Output of a DFT surrogate for possibly hypothetical materials (not calculations):

Calculations on non-crystalline Ca0.61Sn0.22Mg0.17O1.22 with ML-r2SCAN+rVV10 (remark: a learned potential made the glass) yield a Young's modulus of 88 GPa.